{"compound": "KLiMnS3", "space_group": "P-1", "system": "temperature: 300", "method": "ML-r2SCAN+rVV10", "mean lattice thermal conductivity with one isotope of each element at 300 K by the Boltzmann equation in r2SCAN [W/(m K)]": 1.58}
{"compound": "Ra2SeF2", "space_group": "I4/mmm", "system": "at 300 K", "method": "ML-r2SCAN+rVV10", "isotopically pure lattice thermal conductivity [W/(m K)]": 3.5}
{"compound": "Cd24Ru4Te37Zn9Zr", "space_group": "P4bm", "method": "ML-DFT (r2SCAN)", "mean lattice thermal conductivity with one isotope of each element at 300 K by the Boltzmann equation in r2SCAN [W/(m K)]": 1.92}
{"compound": "C4HgSi4", "space_group": "P3m1", "system": "at a temperature of 300 K", "method": "ML-DFT (r2SCAN)", "isotopically pure lattice thermal conductivity [W/(m K)]": 89}
{"compound": "B3InO9Sr3", "space_group": "R-3", "method": "ML-DFT (r2SCAN)", "mean lattice thermal conductivity with one isotope of each element at 300 K by the Boltzmann equation in r2SCAN [W/(m K)]": 1.83}
{"compound": "GaO5RhSr2", "space_group": "Cmc21", "system": "at a temperature of 300 K", "method": "ML-DFT (r2SCAN)", "isotopically pure lattice thermal conductivity [W/(m K)]": 6.1}
{"compound": "Ag2CdCl3I3Mg", "space_group": "P1", "system": "at a temperature of 300 K", "method": "ML-DFT (r2SCAN)", "isotopically pure lattice thermal conductivity [W/(m K)]": 0.307}
{"compound": "F7NbSn", "space_group": "P21/m", "system": "at a temperature of 300 K", "method": "ML-r2SCAN+rVV10", "isotopically pure lattice thermal conductivity [W/(m K)]": 0.82}
{"compound": "BeSe4Zn3", "space_group": "I-42m", "system": "at a temperature of 300 K", "method": "ML-r2SCAN+rVV10", "isotopically pure lattice thermal conductivity [W/(m K)]": 16.2}
{"compound": "As2GeNa2", "space_group": "Ibam", "system": "at a temperature of 300 K", "method": "ML-r2SCAN+rVV10", "isotopically pure lattice thermal conductivity [W/(m K)]": 1.31}
{"compound": "Cs2Ge2P", "space_group": "Fmmm", "method": "ML-r2SCAN+rVV10", "mean lattice thermal conductivity with one isotope of each element at 300 K by the Boltzmann equation in r2SCAN [W/(m K)]": 0.41}
{"compound": "CdO5Sn2", "space_group": "C2/c", "system": "at a temperature of 300 K", "method": "ML-DFT (r2SCAN)", "isotopically pure lattice thermal conductivity [W/(m K)]": 5.1}
{"compound": "Li2Fe(SeO4)2", "space_group": "P21/c", "system": "at 300 K", "method": "ML-r2SCAN+U", "isotopically pure lattice thermal conductivity [W/(m K)]": 2.22}
{"compound": "BaFeLi3N3", "space_group": "P21/c", "system": "at a temperature of 300 K", "method": "ML-DFT (r2SCAN)", "isotopically pure lattice thermal conductivity [W/(m K)]": 2.61}
{"compound": "FrSe3Cl6F", "space_group": "R-3", "system": "at 300 K", "method": "ML-DFT (r2SCAN)", "isotopically pure lattice thermal conductivity [W/(m K)]": 0.39}
{"compound": "Ca2MnN4W", "space_group": "Pmn21", "system": "at a temperature of 300 K", "method": "ML-DFT (r2SCAN)", "isotopically pure lattice thermal conductivity [W/(m K)]": 9.5}